## Sc2CoZnN (scandium cobalt zinc nitride) (space group P4/mmm, No. 123)
ML-r²SCAN results
compression modulus: 130 GPa

## Ti4NiSi4 (titanium nickel silicide) (space group Pnma, No. 62)
ML-r²SCAN results
estimated band gap Eg: 0.00 eV